Estimates, from a fitted model

# ML-estimated band gap [electron volts]; ML-estimated bulk modulus K [GPa]; ML-estimated Young's modulus E [GPa]; ML-estimated average atomic volume [Å³]; ML-estimated thermal conductivity [W/mK]
CsTi3AlO8 = 3.42 120 160 13.53 2.10
Cu1.75Ag0.25Se (space group Fm-3m) = 0.93 79 43.9 16.99 0.498
Ba4IS8Sb3 = 2.06 30 41.0 29.6 0.67
ZnGaSAs = 2.12 75 100 21.3 8.9
Ge0.6TePb0.4 = 0.47 34 39.2 30.0 0.76
Gd3Zr2Ge12Cl24 = 2.71 22 26.4 26.6 0.73
Ba0.5Ca0.5F2 = 10.63 63 78 16.40 3.33
P0.99Sb0.01 = 0.37 26 49.9 19.92 18.5
NaZnBO3 = 3.24 67 78 11.28 2.70
Rb0.9Tl0.1CuZrSe3 = 0.90 37 53 24.9 0.81
Na0.8K0.2SrP = 1.68 39 63 26.5 1.68
Li6.6Ag0.4P3S11 = 3.21 33 39.1 19.66 1.63
Tl2Au4S2.95As0.05 (space group Pmmn) = 1.66 28 21.0 23.4 0.56
GeCdTe2.4Cu2S1.6 (space group Pmn21) = 1.24 60 59 24.4 1.39
Re3Cl7O7 = 2.78 13 20.5 21.7 1.63
SbCl5C2O2F6 = 3.43 9 11.9 19.67 1.01
Li1.85Na0.15S = 4.30 40 72 15.84 5.3
Lu0.15Yb0.85VO4 = 3.74 140 154 12.91 4.02
LiCoI3 = 2.50 16 19.8 30.5 1.02
CsSmSe2 = 2.89 37 54 33.3 1.53
Al(IO3)3 = 4.26 37 61 14.22 1.58
Ba0.2Ca3MnCo0.8O6 = 1.76 130 174 11.98 1.69
Cs3Bi2F9 = 4.78 22 30.0 20.8 0.57
Li2Mg3(SeO3)4 = 5.54 50 78 12.72 2.04
Cu7ZrO6 = 1.95 110 67 12.37 1.66
Hg3PS4Cl = 2.64 33 37.4 23.8 0.482
Zn0.23Mg0.77Ga2O4 = 5.13 190 229 10.27 8.8
KNaO = 3.37 40 51 17.13 2.67
BaTaNTe2 = 0.56 43 54 26.3 1.14
BiOCl0.15Br0.85 = 2.75 45 58 20.4 0.88
Ba6Ni5W3O20 = 3.03 140 176 13.02 3.17
Ce0.7Pr0.3FO = 2.77 110 137 15.17 2.81